Crystal & Space group & Functional & Direct contribution to the absorption coefficient at 589 nm [per μm] \\
\hline
Br8 K3 Rb5 & R-3m & ML-r2SCAN shifted to the HSE06 gap+SOC & 0.0 \\
Al2 Cd2 O5 & Cc & ML-r2SCAN shifted to the HSE06 gap+SOC & 0.0 \\
S3 Sc1 Sn1 & R-3 & ML-r2SCAN+rVV10 shifted to the HSE06 gap & 9.5 \\
Cl1 H16 N3 O6 S2 Se11 & P-1 & ML-r2SCAN+rVV10 shifted to the HSE06 gap & 0.0 \\
C1 Cs2 O3 & P2$_1$/c & ML-r2SCAN shifted to the HSE06 gap & 0.0 \\
Ag1 N1 O5 Sn1 & C2/c & ML-r2SCAN shifted to the HSE06 gap & 0.0 \\
Cs2K2Al10O17 & C2 & ML-r2SCAN shifted to the HSE06 gap & 0.0 \\
RaPdF6 & C2/c & ML-r2SCAN shifted to the HSE06 gap & 0.0 \\